Estimates, from a fitted model

Table. ML-estimated Debye temperature θ_D [K].
CuIr2Te3.58S0.42, 170
CeSrNiO4, 410
Zr3Ge, 280
Na0.88Nb3Sb2.9O1.1, 240
tin carbide, 460
Li2Ni3B, 390
Ga0.6Sb1.4Te0.006, 230
Nd0.9Y0.1, 160
YbIn2As2, 230
Mg2SiGeAs4, 310
YNiTl, 230
CoBiO, 210
Zr3.5Ti0.5Pd2O (Fd-3m), 230
Ba0.89Eu0.11Sn3, 180
Sc5HgCu4, 310
V0.81Re0.19, 380